Machine-learning estimates, not calculations

At the estimated r2SCAN+rVV10 level, Tm(0001) on top of LaSe(100) shows an interface separation energy of 1.5 J m-2.

According to estimated r2SCAN+rVV10, Mn5Ge3(10-10) on top of LaCuOSe(100) (remark: this method failed a lab check: work of separation) has an interface separation energy of 1.1 J m-2.

According to estimated r2SCAN+rVV10, TiSi(210) on top of W5Si3(100) has an interface separation energy of 2.6 J m-2.

At the estimated r2SCAN+rVV10 level, TiS2(0001) on top of K3Bi(0001) shows an interface separation energy of 0.9 J m-2.

According to estimated r2SCAN+rVV10, TiO2(100) [P42/mnm] on top of PdS2(001) has an interface separation energy of 0.3 J m-2.

At the estimated r2SCAN+rVV10 level, Os(10-11) on top of hexagonal Co(0001) shows an interface separation energy of 5.5 J m-2.

At the estimated r2SCAN+rVV10 level, Cr(100) on top of Pt3Ge(211) shows an interface separation energy of 4.2 J m-2.

At the estimated r2SCAN+rVV10 level, Sb(0001) in contact with rutile-structured GeO2(101) (remark: this method failed a lab check: a work of adhesion's change between two substrates) shows a work of interfacial separation per unit area of 0.4 J m-2.

According to estimated r2SCAN+rVV10, La(111) in contact with Si-terminated W5Si3(110) (remark: this method has passed no lab check, and failed one on pairs that react) has a work of interfacial separation per unit area of 2.7 J m-2.

According to estimated r2SCAN+rVV10, Ni3P(110) on top of NiSb2(010) has an interface separation energy of 1.7 J m-2.

At the estimated r2SCAN+rVV10 level, CaTiO3(100) on top of Na3OCl(110) shows an interface separation energy of 0.6 J m-2.

At the estimated r2SCAN+rVV10 level, ScPdSb(110) on top of MgGeP2(110) shows an interface separation energy of 1.6 J m-2.

At the estimated r2SCAN+rVV10 level, Fd-3m TiW(111) [bcc (111)] on Pnnm NiSb2(010) shows an interface separation energy of 3.5 J m-2.

At the estimated r2SCAN+rVV10 level, Re(0001) on top of ZrSe2(0001) (remark: this method failed a lab check: work of separation) shows an interface separation energy of 1.3 J m-2.

According to estimated r2SCAN+rVV10, Cu6Sn5(100) on top of ThS2(011) (remark: this method failed a lab check: work of separation) has an interface separation energy of 1.2 J m-2.

At the estimated r2SCAN+rVV10 level, La4Ti3O12(0001) on top of MgTiO3(01-12) shows an interface separation energy of 1.3 J m-2.